# A fitted model's guesses for materials that may not exist (not calculations)

- orthorhombic CaY2ScAl3HfO12 (No. 73): ML-r2SCAN formation energy per atom -3.61 eV/atom
- cubic TaGaC4N8 (No. 198): ML-r2SCAN+rVV10 formation energy per atom -0.15 eV/atom
- monoclinic tungsten molybdenum nitride (WMo2N) (No. 11): ML-r2SCAN formation energy per atom -0.24 eV/atom
- monoclinic barium calcium terbium oxide (Ba3Ca3Tb4O12) (No. 4): ML-r2SCAN formation energy per atom -3.39 eV/atom